Output of a DFT surrogate for real and hypothetical materials

formula & space group & case & theory & remark & result \\
\hline
SrTe2O2(P2O7)2 & P21/c & (100) surface, from the bulk band edges & ML-hybrid DFT (HSE06) & - & ionization energy 8.60 eV \\
triclinic C$_{12}$H$_{12}$NiBr$_{2}$N$_{2}$O$_{2}$ & P$\bar{1}$ & hydrogen vacancy defect (VH) & ML-hybrid DFT (HSE06) & further charges may be stable & transition level above valence band (0/-1) 2.30 eV \\
4H-SiC(0001) covered by IrSn$_{2}$ & - & - & ML-r2SCAN with HSE06 band edges & this method failed a lab check & electron barrier 1.52 eV \\
amorphous Sn35Si26In22Al17 oxide & - & - & ML-r2SCAN+rVV10 & a learned potential made the glass & formation energy -2.28 eV/atom \\
Be$_{0.9}$Si$_{0.1}$O$_{1.1}$/Ge heterojunction & - & - & ML-r2SCAN with hybrid band edges & a learned potential made the glass; this method failed a lab check & electron barrier 4.08 eV \\
hexagonal CdFe$_{6}$In$_{6}$SnO$_{21}$ & P6$_{3}$/m & - & ML-r2SCAN+U & - & estimated band gap 2.11 eV \\
monoclinic Pb(OH)Br (lead hydroxide bromide) & C2/m & (1 0 0) face & ML-r2SCAN+rVV10 & - & ionization energy 6.40 eV \\
a-Mo$_{0.39}$Si$_{0.32}$B$_{0.29}$ & - & - & ML-DFT (r2SCAN) & a learned potential made the glass & density 6.81 g/cm³ \\
VAu on amorphous HfO2 & - & - & ML-DFT (r2SCAN) & a learned potential made the glass; this method failed a lab check & effective work function 4.13 eV \\
LiBa4AuO6 & Cmcm & (130) surface, from the bulk band edges & ML-DFT (r2SCAN) & - & ionization energy 3.15 eV \\
cubic PtSiO$_{4}$(2 1 0) surface & F$\bar{4}$3m & from the bulk band edges & ML-DFT (r2SCAN) & - & ionization energy 7.83 eV \\
rhombohedral ScIrO$_{3}$ & R$\bar{3}$ & - & ML-DFT (r2SCAN) & - & electron effective mass 2.54 electron masses \\